Estimated by a model fitted to DFT

YF3(010) grown on CaBr2(010) by ML-predicted r²SCAN+rVV10 -> work of separation 0.58 J/m²
LaPd3(110) grown on Al(111) by ML-predicted r²SCAN+rVV10 -> work of separation 3.39 J/m²